Surrogate-model predictions

hexagonal La2O3 (space group P-3m1), Be on La's site next to Mg on La's site
functional: ML-HSE
remark: shallow levels aren't counted
(2-/4-) CTL above the VBM: 5.15 eV

GaAs, N–Cl complex ($\mathrm{N_{As}}$–$\mathrm{Cl_{i}}$)
functional: surrogate HSE
remark: shallow levels aren't counted
(+/0) CTL above the VBM: 0.79 eV

monoclinic HfO$_2$ (space group P2$_1$/c, monoclinic), Fe–In complex ($\mathrm{Fe_{Hf}}$–$\mathrm{In_{Hf}}$)
functional: surrogate HSE
remark: shallow levels aren't counted
(-/2-) CTL above the VBM: 1.43 eV

ordered Hf$_{0.5}$Zr$_{0.5}$O$_2$ (space group Pc, monoclinic), Ag–vacancy complex ($\mathrm{Ag_{Zr}}$–$\mathrm{V_{Hf}}$), ordered alloy
functional: estimated HSE
remark: shallow levels aren't counted
(2-/3-) CTL above the VBM: 1.81 eV

alpha-Al$_2$O$_3$, C–F complex ($\mathrm{C_{Al}}$–$\mathrm{F_{i}}$)
functional: ML-estimated HSE
remark: shallow levels aren't counted
(2-/4-) CTL above the VBM: 6.74 eV

MgO, Be–Na complex ($\mathrm{Be_{Mg}}$–$\mathrm{Na_{i}}$)
functional: surrogate HSE
remark: shallow levels aren't counted
(+/0) CTL above the VBM: 5.71 eV

diamond cubic Si (space group Fd-3m), As on Si's site next to interstitial Li
functional: surrogate HSE
remark: shallow levels aren't counted
(2+/0) CTL above the VBM: 0.89 eV

ZnTe, C–Mn complex ($\mathrm{C_{i}}$–$\mathrm{Mn_{i}}$)
functional: ML-HSE
remark: shallow levels aren't counted
(2+/+) CTL above the VBM: 0.01 eV

rhombohedral perovskite LaAlO$_3$, Mg–P complex ($\mathrm{Mg_{Al}}$–$\mathrm{P_{O}}$)
functional: surrogate HSE
remark: shallow levels aren't counted
(-/2-) CTL above the VBM: 2.69 eV

alpha-quartz SiO$_2$, F–Sb complex ($\mathrm{F_{O}}$–$\mathrm{Sb_{Si}}$)
functional: ML-HSE
remark: shallow levels aren't counted
(0/2-) CTL above the VBM: 6.64 eV

wurtzite GaN (space group P63mc), Mo on Ga's site next to a vacancy of N
functional: ML-estimated HSE
remark: shallow levels aren't counted
(4+/3+) CTL above the VBM: 0.24 eV

C (space group Fd-3m), Ga on C's site next to Sn on C's site
functional: ML-predicted HSE
remark: shallow levels aren't counted
(+/0) CTL above the VBM: 3.11 eV

h-BN, In–Si complex ($\mathrm{In_{B}}$–$\mathrm{Si_{B}}$)
functional: ML-HSE
remark: shallow levels aren't counted
(+/0) CTL above the VBM: 3.26 eV

β-Ga2O3 (space group C2/m), Sb on Ga's site next to interstitial Cr
functional: ML-HSE
remark: shallow levels aren't counted
(+/0) CTL above the VBM: 3.64 eV